# Output of a DFT surrogate for known or invented materials

formula & space group & case & functional & remark & charge-state transition level (0/-1) referenced to the VBM [eV] \\
\hline
Ca2ZnN2 & I4/mmm & Mn on Zn's site & ML-HSE06 & further charges may be stable & 1.05 \\